All values below are estimates from a machine-learned model of what the named method would give, not calculations or measurements. Some random noise has been added.

The relaxed work of separation (impurity left on the energetically preferred surface) for calcium hexaboride-type YB6(111) covered first with S at a dose of 1.3e15 cm^-2 and then with Al(111) (remark: not checked against measurements), according to ML-estimated r2SCAN, is about 0.9 J/m2.
Property: defect-defect binding energy; system: Si substituting for O next to a single Na interstitial in monoclinic HfO2 (remark: all defects neutral); ML-estimated HSE06 value: 2.2 eV.
Note that the ML-estimated HSE06 pair binding energy (energy of the isolated neutral defects minus that of the neutral pair) for one As atom in place of a host Si atom directly beside As on the Si sublattice in SiGe, ordered as zinc blende (the real alloy is random) is 0.4 eV.
The segregation energy (energy change on moving the dopant from inside the semiconductor to its most stable interface site) obtained with ML-estimated r2SCAN for substitutional As located at the Si(110)/Y boundary (remark: an idealized interface) is -1.0 eV.
The ML-estimated r2SCAN prediction for the segregation energy (final minus initial energy as the dopant leaves the semiconductor interior for the best interface site) of Mo on SiGe(110) with the S-on-Si substitution at the interface (remark: an idealized interface) is -2.7 eV.
Next is Si3N4 containing an extra Au atom between lattice sites and Se on the N sublattice as nearest neighbours, where ML-estimated HSE06 puts the pair binding energy (energy of the isolated neutral defects minus that of the neutral pair) at about 2.6 eV.
For monolayer MoS2 with the Ge-on-Mo substitution sitting right next to substitutional Br on the S site (remark: all defects neutral), ML-estimated HSE06 gives the binding energy as 2.6 eV.
We report the ML-estimated r2SCAN work of separation (relaxed separated slabs minus the joined interface, per unit area, with the impurity on its preferred side) for the Bi(0001)/Al-ended V2AlC(0001) (211 MAX structure) interface with 2.6 atoms/nm² of Cr (remark: not checked against measurements) as 0.76 J/m².
For the defect binding energy (pair and separate parts all uncharged, positive means bound) for Mg on the Al sublattice paired with the Ta-on-Al substitution at nearest-neighbour distance in wurtzite AlN, the ML-estimated HSE06 value is about 4.9 eV.
Q: What is the ML-estimated r2SCAN segregation energy (dopant energy at the best interface site minus that inside the semiconductor) for the Ge_Si substitutional defect placed at the Cu2As-on-Si(001) interface (remark: an idealized interface)? A: about 0.0 eV.
The table lists the ML-estimated r2SCAN+rVV10 work of adhesion (energy per area to part the interface into relaxed surfaces, leaving the impurity where the energy is lower) for W(110) on B-ended CuAl2-type W2B(001) with Cl at 13.0 atoms per nm² where the two meet (remark: this method has passed no lab check, and failed one on pairs that react) as 1.2 J/m².
For a system consisting of Ta2C(01-12) (anti-CdI2 structure) covered first with a sheet density of 7.7e14 Cr atoms per cm² and then with Ru(0001) (remark: this method has passed no lab check, and failed one on pairs that react), the ML-estimated r2SCAN+rVV10 interfacial work of separation is 5.6 J/m2.
